monoclinic Sb2S3 (space group C2/m, monoclinic), Mn dopant on a Sb site by ML-r2SCAN+rVV10 with HSE06 band edges (remark: further charges may be stable) -> (+/0) level's depth below the conduction band minimum 1.55 eV
YVO4 (space group I41/a), F on O's site by ML-HSE06 (remark: further charges may be stable) -> (+/0) level's depth below the conduction band minimum 1.80 eV